Predictions of a model fitted to DFT for possibly hypothetical materials (not calculations)

- Sr4TeS3 (#166), evaluated at temperature T = 300 K: ML-r2SCAN+rVV10 lattice heat conductivity 5.1 W/mK
- SrGaFe2MoP2O13 (#4), evaluated at temperature T = 300 K: ML-r2SCAN+U lattice heat conductivity 2.20 W/mK
- double perovskite Pr2MgIrO6, evaluated at temperature T = 300 K: ML-r2SCAN+U lattice heat conductivity 5.4 W/mK
- AgFeIn2Se4 (I-42m), at 300 K: ML-r2SCAN+rVV10 lattice heat conductivity 1.46 W/mK
- LiCaMgFe2F11 (#2), evaluated at temperature T = 300 K: ML-r2SCAN+U lattice heat conductivity 2.24 W/mK
- WO(SeO4) (#2), evaluated at temperature T = 300 K: ML-r2SCAN+U lattice heat conductivity 3.21 W/mK
- Ag3VSe3S (R3m), at 300 K: ML-r2SCAN+rVV10 lattice heat conductivity 1.18 W/mK
- Sr4SeS3 (#65), evaluated at temperature T = 300 K: ML-r2SCAN+rVV10 lattice heat conductivity 8.5 W/mK
- NaSmAs2S6 (#4), evaluated at temperature T = 300 K: ML-r2SCAN meta-GGA lattice heat conductivity 0.82 W/mK
- BeSiAs2 (#122), evaluated at temperature T = 300 K: ML-r2SCAN meta-GGA lattice heat conductivity 111 W/mK
- ZnInSbSe (#160), evaluated at temperature T = 300 K: ML-r2SCAN+rVV10 lattice heat conductivity 5.0 W/mK
- BaSr7Ce4Np4S24 (#21), evaluated at temperature T = 300 K: ML-r2SCAN+rVV10 lattice heat conductivity 2.04 W/mK
- Na3MoO4(IO3) (#2), evaluated at temperature T = 300 K: ML-r2SCAN+U lattice heat conductivity 1.19 W/mK
- lanthanum molybdenum oxide La3MoO6 (#11), evaluated at temperature T = 300 K: ML-r2SCAN+U lattice heat conductivity 4.0 W/mK
- cesium thulium sulfide CsTmS2 (#166), evaluated at temperature T = 300 K: ML-r2SCAN+rVV10 lattice heat conductivity 4.4 W/mK
- magnesium aluminum selenide Mg3Al2Se6 (#146), evaluated at temperature T = 300 K: ML-r2SCAN+rVV10 lattice heat conductivity 4.6 W/mK